TlBrO4(101) surface [I4_1/a, No. 88]
functional: ML-DFT (r2SCAN)
surface energy: 0.14 J/m2